Estimates from a network trained on simulations for possibly hypothetical materials

ML-r²SCAN gives Nb2Rh2InSb (I-42d) an in-plane (ab) electron effective mass of 0.33 mₑ.

ML-r²SCAN+rVV10 gives La4CS3 (P2/c) an imaginary part of the dielectric constant due to interband transitions at 3 eV of 3.01.